Machine-learning estimates, not calculations

formula; symmetry; case; theory; remark; result
2H-MoS2; P63/mmc; Ni on Mo's site next to Ti on Mo's site; ML-HSE06; -; binding energy (positive if they attract) (Ni_Mo(-1) + Ti_Mo(-2) → Ni_Mo–Ti_Mo(-3)) -0.7 eV
wurtzite aluminum nitride; -; pair made of the Li interstitial and a Li-on-Al substitution (Li_i–Li_Al); ML-estimated HSE06; shallow levels aren't counted; transition level above valence band (0/-1) 1.18 eV
rutile germanium dioxide; -; pair made of a Sb-on-Ge substitution and a Cl-on-O substitution (Sb_Ge–Cl_O); ML-predicted HSE06; shallow levels aren't counted; transition level above valence band (+1/0) 3.67 eV
monoclinic zirconia; P21/c; pair made of a N-on-O substitution and a Ba-on-Zr substitution (N_O–Ba_Zr); estimated HSE06; shallow levels aren't counted; transition level above valence band (-1/-3) 2.87 eV
rock-salt magnesium oxide; -; pair made of a Li-on-Mg substitution and a La-on-Mg substitution (Li_Mg–La_Mg); estimated HSE06; shallow levels aren't counted; transition level above valence band (+1/0) 0.1 eV
polar orthorhombic hafnium oxide; Pca21; pair made of a Re-on-Hf substitution and a Re-on-Hf substitution (Re_Hf–Re_Hf); ML-estimated HSE06; shallow levels aren't counted; transition level above valence band (+4/+3) 2.31 eV
low quartz (silica); -; pair made of the H interstitial and the Cu interstitial (H_i–Cu_i); ML-predicted HSE06; -; binding energy (positive if they attract) (between neutral defects) 4.11 eV
4H-silicon carbide; P63mc; pair made of the Fe interstitial and the F interstitial (Fe_i–F_i); surrogate HSE06; -; binding energy (positive if they attract) (Fermi level at mid-gap) 0.97 eV
zinc-blende indium phosphide; F-43m; pair made of a Sc-on-In substitution and a P antisite on the In site (Sc_In–P_In); ML-predicted HSE06; -; binding energy (positive if they attract) (P_In(0) + Sc_In(0) → P_In–Sc_In(0)) 0.15 eV
zinc-blende SiGe; -; pair made of a P-on-Si substitution and a Co-on-Si substitution (P_Si–Co_Si), an ordered alloy; ML-estimated HSE06; -; binding energy (positive if they attract) (Co_Si(-1) + P_Si(+1) → Co_Si–P_Si(0)) 0.39 eV
indium oxide; Ia-3; Zn hopping between interstitial positions, bixbyite, neutral; surrogate HSE06; -; migration barrier 0.53 eV
IGZO; P2/m; pair made of a vacant Ga site and an As-on-Ga substitution (Va_Ga–As_Ga), an ordered alloy; estimated HSE06; shallow levels aren't counted; transition level above valence band (0/-1) 1.14 eV
diamond-cubic Ge; Fd-3m; Ti on Ge's site next to interstitial H; surrogate HSE06; -; binding energy (positive if they attract) (Ti_Ge(0) + H_i(+1) → Ti_Ge–H_i(+1)) 0.34 eV
sphalerite (zinc sulfide); -; pair made of the O interstitial and a Li-on-Zn substitution (O_i–Li_Zn); ML-HSE06; -; binding energy (positive if they attract) (Li_Zn(-1) + O_i(-2) → Li_Zn–O_i(-3)) -0.78 eV
alpha-Al2O3; R-3c; I on O's site next to interstitial N; surrogate HSE06; -; binding energy (positive if they attract) (Fermi level at the valence band's top) -1.35 eV
cuprous oxide; Pn-3m; Ca hopping between interstitial positions, cuprite, +2 charge state; ML-predicted r2SCAN; -; migration barrier 0.3 eV
boron nitride; F-43m; pair made of a N antisite on the B site and a F-on-N substitution (N_B–F_N); surrogate HSE06; shallow levels aren't counted; transition level above valence band (-1/-2) 5.43 eV
wurtzite ZnO; -; B on Zn's site next to interstitial Be; surrogate HSE06; shallow levels aren't counted; transition level above valence band (+3/+1) 2.24 eV
zinc-blende gallium antimonide; -; pair made of a S-on-Sb substitution and a C-on-Ga substitution (S_Sb–C_Ga); ML-estimated HSE06; shallow levels aren't counted; transition level above valence band (+2/0) 0.1 eV
HfSiO4; I41/amd; Sb on Si's site next to Zr on Hf's site; ML-estimated HSE06; -; binding energy (positive if they attract) (between neutral defects) 0.21 eV
alpha-SnO; P4/nmm; Li on Sn's site next to interstitial F; ML-HSE06; shallow levels aren't counted; transition level below conduction band (-1/-2) 0.08 eV
tetragonal rutile tin dioxide; -; pair made of the Co interstitial and a Zn-on-Sn substitution (Co_i–Zn_Sn); ML-estimated HSE06; shallow levels aren't counted; transition level above valence band (+1/0) 1.6 eV
rutile TiO2; P42/mnm; Ca on Ti's site next to a vacancy of O; estimated HSE06; shallow levels aren't counted; transition level above valence band (+2/0) 0.54 eV
ZB gallium arsenide; -; pair made of the O interstitial and a W-on-Ga substitution (O_i–W_Ga); surrogate HSE06; -; binding energy (positive if they attract) (W_Ga(+1) + O_i(0) → W_Ga–O_i(+1)) 0.28 eV